Estimates from a network trained on simulations for materials that may not exist (not simulated directly).

- Hf(0001) on B-ended HfB2(0001) (aluminium diboride structure): ML-r2SCAN+rVV10 (remark: this method failed a lab check) W<sub>sep</sub> 6.40 J m-2
- crystalline HfN gate electrode on a-HfO<sub>2</sub>: ML-DFT (r2SCAN) (remark: a learned potential made the glass; this method failed a lab check) effective metal work function 3.55 eV
- Ca3Ir2Au3 (space group P4/mmm): ML-DFT (r2SCAN) B<sub>0</sub> 85 GPa
- bilayer of RhSe: ML-r2SCAN+rVV10 (remark: this method failed a lab check) work of separation W<sub>sep</sub> 0.541 J m-2